Estimated by a model fitted to DFT

Formula, System, Method, Kinetic barrier to long-range diffusion [eV]
HfO2, "Ni atom at an interstitial site, q = +1, monoclinic", ML-predicted r2SCAN, 2.65